{"formula": "In2SeBr4", "sg": "I4/mmm", "xc": "ML-HSE06, on the structure from HSEsol", "optical dielectric constant ε∞ calculated with HSE06": 4.14}
{"formula": "RhNiTaScF11", "sg": "P2_1/m", "xc": "ML-r2SCAN+U and HSE06", "high-frequency dielectric constant": 2.48}
{"formula": "C11H13FO4", "sg": "C2", "xc": "ML-r2SCAN and r2SCAN+rVV10", "high-frequency dielectric constant": 2.59}
{"formula": "LaNaTe2", "sg": "Pc", "xc": "ML-HSE06", "high-frequency dielectric constant": 6.50}
{"formula": "Mg3LuCaLiN4", "sg": "P2_1/m", "xc": "ML-r2SCAN", "optical dielectric constant calculated with r2SCAN": 5.60}
{"formula": "NbS8P2", "sg": "Cmce", "xc": "ML-r2SCAN", "optical dielectric constant calculated with r2SCAN": 4.80}
{"formula": "TiSrSiO5", "sg": "C2/c", "xc": "ML-r2SCAN", "high-frequency dielectric constant": 4.14}
{"formula": "ZnBaSeS", "sg": "R3m", "xc": "ML-HSE06", "high-frequency dielectric constant": 5.18}
{"formula": "RhP2", "sg": "P2_1/c", "xc": "ML-HSE06", "high-frequency dielectric constant": 17.0}
{"formula": "V3NaO8", "sg": "Ibam", "xc": "ML-r2SCAN", "high-frequency dielectric constant": 4.73}
{"formula": "CaZnTe2O6", "sg": "C2/c", "xc": "ML-r2SCAN and HSE06", "high-frequency dielectric constant": 3.27}
{"formula": "RhGdBa3O6", "sg": "R-3c", "xc": "ML-HSE06", "high-frequency dielectric constant": 4.36}